Estimates for ideal, clean interfaces

1. cubic LaTe (100) on a tetragonal LaOF (001) substrate: surrogate r2SCAN+rVV10 (remark: this method failed a lab check: work of separation) ideal work of separation 1.04 J/m2
2. orthorhombic Mo2C (010) on a hexagonal NiSb (0001) substrate: surrogate r2SCAN+rVV10 ideal work of separation 4.24 J/m2